crystal & symmetry & system & theory & energy to exchange two nearby atoms [eV] \\
\hline
SrI2Ta2O9 & I4/mmm & I and Sr on each other's sites, charge: 0 & ML-r²SCAN & 3.4 \\